Estimated by a model fitted to DFT

With ML-predicted hybrid DFT (HSE06), we obtain for the Ti_Hf–W_Hf pair in polar orthorhombic hafnium(IV) oxide (No. 29) (remark: shallow levels aren't counted) a (-6/-5) CTL above the VBM of 5.78 eV.
Calculations on Si-site Se neighboring Si-site vanadium in 4H-carborundum with estimated hybrid DFT (HSE06) (remark: shallow levels aren't counted) yield a (-1/0) CTL above the VBM of 2.57 eV.
Calculations on the S_N–Sr_Ga pair in GaN (gallium mononitride) with ML-predicted hybrid DFT (HSE06) yield a binding energy of the complex (energy cost of separating the pair) for S_N⁺¹ + Sr_Ga⁻¹ -> (S_N-Sr_Ga)⁰ of 0.39 eV.